Estimated by a model fitted to DFT

Q: What does ML-predicted HSE06 hybrid DFT give for Al substituting for W paired with a H interstitial defect in 2H-tungsten diselenide?
A: The binding energy (positive if they attract) (Al_W(-1) + H_i(+1) → Al_W–H_i(0)) is 0.72 eV.

Q: What does estimated HSE06 hybrid DFT give for interstitial W diffusion in wurtzite gallium nitride (charge state +4)?
A: The migration barrier is 1.6 eV.

Q: What does ML-estimated HSE06 hybrid DFT give for Ba substituting for Sn paired with Nb substituting for Sn in romarchite (tin monoxide)?
A: The binding energy (positive if they attract) (between neutral defects) is 0.06 eV.

Q: What does ML-estimated HSE06 hybrid DFT give for F substituting for O paired with K substituting for Hf in hafnium oxide (No. 29) (remark: shallow levels aren't counted)?
A: The transition level below conduction band (-2/-4) is 0.27 eV.

Task: estimate the surrogate r2SCAN meta-GGA result for vacancy-assisted diffusion of substitutional Ru on Ni sites in fcc nickel.
Answer: migration barrier 1.45 eV

Task: estimate the ML-estimated HSE06 hybrid DFT result for Sc substituting for Sn paired with Y substituting for Sn in rutile tin dioxide (No. 136) (remark: shallow levels aren't counted).
Answer: transition level above valence band (+1/0) 0.66 eV

Q: What does estimated HSE06 hybrid DFT give for B at a substitutional site paired with a Cu interstitial defect in diamond (carbon)?
A: The binding energy (positive if they attract) (B_C(-1) + Cu_i(+1) → B_C–Cu_i(0)) is 1.64 eV.

Q: What does ML-estimated r2SCAN meta-GGA give for vacancy-assisted diffusion of substitutional Si on Zr sites in tetragonal zirconia (charge state -4)?
A: The migration barrier is 3.38 eV.

Task: estimate the surrogate HSE06 hybrid DFT result for Zn substituting for Mo paired with a S vacancy in 2H-molybdenum disulfide.
Answer: binding energy (positive if they attract) (Zn_Mo(-2) + v_S(0) → Zn_Mo–v_S(-2)) 0.84 eV

Task: estimate the estimated HSE06 hybrid DFT result for Li on B's site next to Mn on B's site in BN (F-43m) (remark: shallow levels aren't counted).
Answer: transition level below conduction band (-1/-2) 2.46 eV

Q: What does ML-predicted HSE06 hybrid DFT give for P substituting for Si paired with a Co interstitial defect in zircon-type hafnium silicate?
A: The binding energy (positive if they attract) (P_Si(-3) + Co_i(-1) → P_Si–Co_i(-4)) is 1.64 eV.

Q: What does ML-HSE06 hybrid DFT give for Ta substituting for Hf paired with a N interstitial defect in ordered Hf<sub>0.5</sub>Zr<sub>0.5</sub>O<sub>2</sub> (No. 7) (an ordered alloy)?
A: The binding energy (positive if they attract) (Ta_Hf(-3) + N_i(-1) → Ta_Hf–N_i(-4)) is 0.16 eV.

Task: estimate the ML-HSE06 hybrid DFT result for Ca substituting for Al paired with P substituting for Al in wurtzite aluminum nitride (No. 186) (remark: shallow levels aren't counted).
Answer: transition level above valence band (+1/-1) 4.39 eV

Q: What does surrogate HSE06 hybrid DFT give for P substituting for Si paired with S substituting for C in 3C-silicon carbide (No. 216)?
A: The binding energy (positive if they attract) (Fermi level at the conduction band's bottom) is -0.18 eV.

Q: What does ML-predicted HSE06 hybrid DFT give for Sn substituting for Cd paired with W substituting for Cd in zinc-blende cadmium telluride (No. 216) (remark: shallow levels aren't counted)?
A: The transition level above valence band (+2/+1) is 0.81 eV.

Task: estimate the surrogate HSE06 hybrid DFT result for B substituting for Al paired with Lu substituting for Al in corundum (alumina).
Answer: binding energy (positive if they attract) (B_Al(-2) + Lu_Al(0) → B_Al–Lu_Al(-2)) 1.01 eV

Q: What does ML-HSE06 hybrid DFT give for Ga on Ge's site next to Sb on Ge's site in diamond-cubic Ge (Fd-3m)?
A: The binding energy (positive if they attract) (Ga_Ge(-1) + Sb_Ge(+1) → Ga_Ge–Sb_Ge(0)) is 0.44 eV.

Task: estimate the surrogate r2SCAN meta-GGA result for As migration by the interstitial mechanism in Y3Al5O12 (Ia-3d) (garnet, charge +1).
Answer: migration barrier 0.82 eV

Q: What does estimated HSE06 hybrid DFT give for Zn substituting for Si paired with an O interstitial in quartz (silica) (No. 154)?
A: The binding energy (positive if they attract) (Zn_Si(0) + O_i(0) → Zn_Si–O_i(0)) is 2.23 eV.

Task: estimate the ML-predicted r2SCAN meta-GGA result for vacancy-assisted diffusion of substitutional Ni on Zn sites in zinc-blende ZnS (charge state 0).
Answer: migration barrier 1.58 eV

Q: What does ML-estimated HSE06 hybrid DFT give for Cl migration by the interstitial mechanism in TiO2 (P42/mnm) (rutile, charge +3)?
A: The migration barrier is 1.27 eV.

Q: What does ML-estimated HSE06 hybrid DFT give for Mn substituting for In paired with an In vacancy in IGZO (No. 10) (an ordered alloy)?
A: The binding energy (positive if they attract) (Mn_In(0) + v_In(0) → Mn_In–v_In(0)) is 0.48 eV.

Task: estimate the estimated HSE06 hybrid DFT result for Re substituting for In paired with a H interstitial defect in CuAu-I ordered In<sub>0.5</sub>Ga<sub>0.5</sub>As (an ordered alloy).
Answer: binding energy (positive if they attract) (between neutral defects) 0.39 eV

Task: estimate the ML-HSE06 hybrid DFT result for Cl on Si's site next to S on Si's site in diamond cubic Si (Fd-3m).
Answer: binding energy (positive if they attract) (Cl_Si(0) + S_Si(0) → Cl_Si–S_Si(0)) 2.7 eV

Task: estimate the surrogate r2SCAN meta-GGA result for vacancy-assisted diffusion of substitutional P on N sites in rock-salt titanium nitride.
Answer: migration barrier 3.87 eV

Task: estimate the ML-HSE06 hybrid DFT result for Cu substituting for Ga paired with a K interstitial defect in β-gallium oxide (No. 12).
Answer: binding energy (positive if they attract) (between neutral defects) 3.31 eV

Task: estimate the ML-predicted HSE06 hybrid DFT result for O migration by the interstitial mechanism in GaSb (F-43m) (zinc-blende, charge -2).
Answer: migration barrier 1.62 eV

Q: What does estimated HSE06 hybrid DFT give for As substituting for Si paired with C substituting for Ge in zinc-blende Si<sub>0.5</sub>Ge<sub>0.5</sub> (an ordered alloy) (remark: shallow levels aren't counted)?
A: The transition level above valence band (+1/0) is 0.68 eV.

Task: estimate the estimated HSE06 hybrid DFT result for Si on Be's site next to interstitial vanadium (V, which isn't a vacancy) in wurtzite BeO (P63mc).
Answer: binding energy (positive if they attract) (Si_Be(-2) + vanadium_i(-1) → Si_Be–vanadium_i(-3)) 2.73 eV

Q: What does surrogate HSE06 hybrid DFT give for Ca substituting for La paired with a F interstitial defect in rhombohedral lanthanum aluminate (No. 167)?
A: The binding energy (positive if they attract) (between neutral defects) is 0.94 eV.

Q: What does surrogate r2SCAN meta-GGA give for interstitial N diffusion in zinc-blende gallium phosphide (charge state -2)?
A: The migration barrier is 1.31 eV.

Q: What does ML-predicted r2SCAN meta-GGA give for interstitial Sr diffusion in zinc-blende boron arsenide (charge state +2)?
A: The migration barrier is 1.94 eV.